Properties predicted by machine learning

When Al5Cr2Fe2O14 (space group Imm2) is calculated with ML-r2SCAN+U, the distance to the next conduction band of its spin is 0.05 eV.
We ran ML-r2SCAN+rVV10 on C12H12Cl4CuN2 (space group P-1) and found that its distance to the next conduction band of its spin is 0.52 eV.
We ran ML-DFT-r2SCAN on double perovskite Ca2LaRuO6 and found that its distance to the next conduction band of its spin is 0.07 eV.
We ran ML-DFT-r2SCAN on AgCd2VF8 (space group P-1) and found that its distance to the next conduction band of its spin is 0.99 eV.
When Ba3CaRu2O9 (space group P63/m) is calculated with ML-DFT-r2SCAN, the distance to the next conduction band of its spin is 0.01 eV.
We ran ML-r2SCAN+rVV10 on Eu2H2ClBr (space group P4mm) and found that its distance to the next conduction band of its spin is 0.65 eV.
When K4U3Si4O17 (space group Cm) is calculated with ML-r2SCAN+U, the distance to the next conduction band of its spin is 0.04 eV.
We ran ML-r2SCAN+U on LaCo3O6 (space group C2/m) and found that its distance to the next conduction band of its spin is 0.06 eV.
We ran ML-DFT-r2SCAN on FrNa2CrH6 (space group Fm-3m) and found that its distance to the next conduction band of its spin is 0.38 eV.
When C30H26Co3N4O10 (space group P-1) is calculated with ML-r2SCAN+rVV10, the distance to the next conduction band of its spin is 0.07 eV.
When PaNiO4 (space group I41/amd) is calculated with ML-r2SCAN+U, the distance to the next conduction band of its spin is 0.14 eV.
We ran ML-DFT-r2SCAN on Sr2LaMoO6 (space group Pcca) and found that its distance to the next conduction band of its spin is 0.01 eV.
When Cs2Cu(SbO3)2 (space group C2/m) is calculated with ML-DFT-r2SCAN, the distance to the next conduction band of its spin is 1.25 eV.
When Cs6Tl12Fe2Ni4O15 (space group R3) is calculated with ML-r2SCAN+U, the distance to the next conduction band of its spin is 0.08 eV.
We ran ML-r2SCAN+U on Ca3Nb2CuPt2O13 (space group P-1) and found that its distance to the next conduction band of its spin is 0.49 eV.
When LiAl2Ni2AgCl12 (space group R3) is calculated with ML-DFT-r2SCAN, the distance to the next conduction band of its spin is 0.02 eV.
We ran ML-r2SCAN+U on PdFeSb4O12 (space group P21/c) and found that its distance to the next conduction band of its spin is 0.54 eV.
When K2LaEuMo3O15 (space group P21/m) is calculated with ML-DFT-r2SCAN, the distance to the next conduction band of its spin is 0.01 eV.
We ran ML-DFT-r2SCAN on Li6PuZr2N6 (space group P-31m) and found that its distance to the next conduction band of its spin is 0.05 eV.
When InVHF6 (space group P1) is calculated with ML-r2SCAN+U+rVV10, the distance to the next conduction band of its spin is 0.60 eV.
We ran ML-DFT-r2SCAN on TlCuZrS3 (space group P21/m) and found that its distance to the next conduction band of its spin is 0.08 eV.
When MnGe3O6 (space group Cmmm) is calculated with ML-r2SCAN+U, the distance to the next conduction band of its spin is 1.32 eV.
We ran ML-DFT-r2SCAN on SrGd5Pd2S12O (space group P21) and found that its distance to the next conduction band of its spin is 0.03 eV.
We ran ML-r2SCAN+U on Ag2NiCl3F (space group Immm) and found that its distance to the next conduction band of its spin is 0.58 eV.